At the ML-r2SCAN on a learned potential's paths level, migration of the silver interstitial in AgYSe2 [P2_12_12_1, no. 19] (ion charge: 2, path: the easiest) shows a migration barrier Em of 0.2 eV. At the ML-r2SCAN on a learned potential's paths level, B migration by the vacancy mechanism in AgB2 [P6/mmm] (path: the easiest) shows a migration barrier Em of 1.4 eV. According to ML-r2SCAN on a learned potential's paths, Vac(N) migration in InZr2N [P6_3/mmc, no. 194] (path: the easiest) has a migration barrier Em of 3.1 eV. At the ML-r2SCAN on a learned potential's paths level, migration of the carbon interstitial in WTi3C2 [P4/mbm, no. 127] (path: the easiest) shows a migration barrier Em of 1.3 eV. At the ML-r2SCAN+rVV10 on a learned potential's paths level, Vac(Sr) migration in Zn4MgSrSb4 [C2, no. 5] (ion charge: 3, path: the easiest) shows a migration barrier Em of 1.7 eV. At the ML-r2SCAN on a learned potential's paths level, La migration by the interstitial mechanism in Ca3La5Mn2Ni12 [I212121] (path: the easiest) shows a migration barrier Em of 0.5 eV. According to ML-r2SCAN on a learned potential's paths, Vac(Co) migration in Co5Si3 [C2/c, no. 15] (path: the easiest) has a migration barrier Em of 1.6 eV. At the ML-r2SCAN on a learned potential's paths level, Vac(Sr) migration in ZnPt2Sr2 [C2/c, no. 15] (path: the easiest) shows a migration barrier Em of 0.8 eV.